# Machine-learning estimates for real and hypothetical materials (not calculations)

We ran ML-r2SCAN+U on Mg$_{30}$CoVO$_{32}$(110) surface (P4/mmm, No. 123) and found that its valence band maximum below the vacuum level is 2.86 eV.

When AgBeGaSe$_{3}$(010) surface (Cm, No. 8) is calculated with ML-r2SCAN+rVV10, the valence band maximum below the vacuum level is 5.78 eV.